We take the ML-estimated refractive index of Zn$_{1.002}$Sb$_{0.028}$Te$_{0.9312}$S$_{0.0388}$ to be 3.11.
The ML-estimated refractive index characteristic of AlBe$_{2}$KO$_{3}$F$_{2}$ is 1.54.
Property summary for Li2ZnF4: ML-estimated refractive index, 1.41.
Furthermore, NiO$_{2}$ exhibits an ML-estimated refractive index of 3.50.